triclinic C12H11BrO4 [No. 2] by ML-r2SCAN+rVV10 => hole mass 7.4 m_e
Cu2HfGe [Cmcm], (110) surface by ML-r²SCAN => surface energy 1.55 J/m²